Estimated by a model fitted to DFT

W at a Si site beside P on the Ge site in zinc-blende SiGe (F-43m) (an ordered alloy) was studied in estimated HSE06, where its binding energy (positive if they attract) (Fermi level at mid-gap) equals 0.33 eV.